Ge2O7W [P-1, No. 2], at 300 kelvin by ML-r2SCAN => tunnelling percent of conductivity 6.3
barium iridium palladium germanide BaIrPd2Ge4 [R-3m, No. 166] by ML-r2SCAN => reflectance (dip in reflectance) 38.0 %
Co4Ni2In5 [P2/m] by ML-r2SCAN => permittivity at 633 nm (ε1) -1.6
Cs4Bi9 intermetallic [P21/c, No. 14] by ML-r2SCAN => predicted least direct gap with spin-orbit coupling 0.55 eV
strontium hafnium tin sulfide SrHfSnS5 [P212121, No. 19], at 300 kelvin by ML-r2SCAN+rVV10 => tunnelling percent of conductivity 21.5
Ta16AlIn4Cu3C8 [C2/m] by ML-r2SCAN => magnetisation 0.020 T
HfRhIn5 [P4/mmm] by ML-r2SCAN => absorption of a small sphere in water (400 to 700 nm) 13.0 μm²/μm³
BF5Ni [C2/c, No. 15] by ML-r2SCAN+U shifted to the HSE06 gap => direct absorption at 589 nm 0.0 per μm
LaY4Ga16Ir2 intermetallic [Cmmm, No. 65] by ML-r2SCAN => unscreened plasma energy of free electrons 3.59 eV
La3Fe3Cl2 [C2/m] by ML-r2SCAN+rVV10 => absorption of a small sphere in water (400 to 700 nm) 16.3 μm²/μm³
Ga4AuMg5 [P4/mmm] by ML-r2SCAN => hydrostatic bulk modulus 61 GPa
beryllium indium gallium selenide BeInGaSe4 [I-4, No. 82] by ML-r2SCAN+rVV10 and r2SCAN => hole Frohlich coupling 0.87